A fitted model's guesses for known or invented materials:

* lanthanum iridium oxide La₁₆Ir₄O₁₇ (R3̄m), (101̄7) surface: ML-r2SCAN meta-GGA surface energy 0.9 J/m²
* SrTiB₂O₆(110) slab (P4/mbm): ML-r2SCAN meta-GGA surface energy 0.7 J/m²
* Li-Rh-Cd-Sn compound LiRhCdSn (F4̄3m), (110) surface: ML-r2SCAN+rVV10 surface energy 1.1 J/m²
* strontium oxide Sr₃O₂ (P4/nmm), (001) surface: ML-DFT (PBEsol) surface energy 0.4 J/m²